Approximate values from a learned model for real and hypothetical materials (not first-principles results):

- Ti2V [No. 164], migration of the vanadium interstitial, path: the easiest: ML-r²SCAN on a learned potential's paths activation energy for migration 0.32 eV
- C10H30N4NiO6 [No. 2], oxygen vacancy hopping, ion charge: -2, path: the easiest: ML-HSE06 on a learned potential's paths activation energy for migration 1.18 eV
- La2YbMg2Sn [No. 189], migration of the tin interstitial, path: the easiest: ML-r²SCAN on a learned potential's paths activation energy for migration 0.77 eV
- XeBr2 [No. 83], bromine vacancy hopping, ion charge: -1, path: the easiest: ML-HSE06 on a learned potential's paths activation energy for migration 0.54 eV
- BaBeO2 [No. 64], migration of the barium interstitial, ion charge: 2, path: the easiest: ML-HSE06 on a learned potential's paths activation energy for migration 0.64 eV
- Zr2TiCo [No. 71], migration of the cobalt interstitial, path: the easiest: ML-r²SCAN on a learned potential's paths activation energy for migration 0.60 eV
- NiSiS2 [No. 122], nickel vacancy hopping, ion charge: 1, path: the easiest: ML-r²SCAN on a learned potential's paths activation energy for migration 1.08 eV
- Ca3La(CN2)2F5 [No. 8], migration of the fluorine interstitial, ion charge: -1, path: the easiest: ML-r²SCAN on a learned potential's paths activation energy for migration 0.35 eV
- Be2Cu3O8 [No. 212], beryllium vacancy hopping, ion charge: 2, path: the easiest: ML-r²SCAN on a learned potential's paths activation energy for migration 1.75 eV
- Y6Ag5Au [No. 65], gold vacancy hopping, path: the easiest: ML-r²SCAN on a learned potential's paths activation energy for migration 1.81 eV
- Fr3Cs21Ni16Se32 [No. 63], cesium vacancy hopping, ion charge: 2, path: the easiest: ML-r²SCAN+rVV10 on a learned potential's paths activation energy for migration 0.60 eV
- VCl2 [No. 63], chlorine vacancy hopping, path: the easiest: ML-r²SCAN on a learned potential's paths activation energy for migration 0.88 eV